aluminum, dilute limit of Y doping | ML-r2SCAN | solution energy relative to the elemental solute -0.67 eV
fcc cobalt, dilute limit of S doping | ML-r2SCAN | solution energy relative to the elemental solute 0.73 eV
tin (I4₁/amd), dilute limit of P doping | ML-r2SCAN | solution energy relative to the elemental solute 0.60 eV
face-centered cubic zinc, dilute limit of Nb doping | ML-r2SCAN | solution energy relative to the elemental solute 0.27 eV
molybdenum, dilute limit of Zn doping | ML-r2SCAN | solution energy relative to the elemental solute 0.47 eV
tungsten (Pm3̄n), dilute limit of Sr doping | ML-r2SCAN | solution energy relative to the elemental solute 6.52 eV
copper (P4₁32), dilute limit of Ir doping | ML-r2SCAN | solution energy relative to the elemental solute 0.26 eV